# Learned estimates of DFT results for possibly hypothetical materials (not calculations)

ScZn2N2H [R3m]
functional: ML-r²SCAN
shear elastic modulus: 64 GPa